Please note that all values here are machine-learned estimates of the indicated method's results, not actual calculations or measurements. Some random noise has been added.

For one Pd atom in an interstitial position next to In occupying one Cd site in zinc-blende CdTe (remark: all defects neutral), the ML-HSE06 defect-pair binding energy is 0.7 eV.
For the first-neighbour pair formed by a single Zn interstitial and Ca at a site normally held by Si in SiGe, ordered as zinc blende (the real alloy is random) (remark: all defects neutral), the defect-pair binding energy at the ML-HSE06 level of theory is 2.3 eV.
In the ML-r2SCAN+rVV10 description of W(110) on rock salt-type MgO(110) with Cl impurities at 2.7e14 cm⁻² between them (remark: this method failed a lab check: a work of adhesion's change between two substrates), the interfacial work of separation (both surfaces relaxed, impurity retained by the one that binds it more strongly) is 0.5 J/m2.
At the ML-HSE06 level, the defect-pair binding energy (all species neutral, positive for attraction) for SiGe containing the O_Ge substitutional defect and an interstitial C atom as nearest neighbours is 2.7 eV.
With ML-HSE06, the defect binding energy (pair and separate parts all uncharged, positive means bound) for the nearest-neighbour configuration of Se on the Ge sublattice and the Nb-on-Ge substitution in Ge (Fd-3m) is about 1.2 eV.
The ML-r2SCAN prediction for the segregation energy (minimum dopant energy over interface sites minus its energy within the semiconductor) of Te on the Si sublattice at the interface of Si(111) with an overlayer of Ir2Si (remark: an idealized interface) is -1.61 eV.
Within ML-HSE06, the pair binding energy (neutral charge states, negative if unbound) for the Al-on-Si substitution and Nb on the Ge sublattice side by side in SiGe (F-43m) comes to 0.6 eV.
The predicted segregation energy (dopant energy at the best interface site minus that inside the semiconductor) for the C_Si substitutional defect placed at the WGe2-on-Si(111) interface (remark: an idealized interface), using ML-r2SCAN, is -0.6 eV.
Result for the N_Si substitutional defect as a nearest neighbour of Pd at an interstitial site in SiGe (F-43m), ML-HSE06 level, complex binding energy (sum of the two neutral formation energies minus that of the neutral pair): 0.8 eV.
Q: What is the ML-r2SCAN segregation energy per atom (most stable interface position minus a position inside the semiconductor) for LaSi2 on SiGe(001) with the Sc interstitial at the interface (remark: an idealized interface)? A: -2.6 eV.
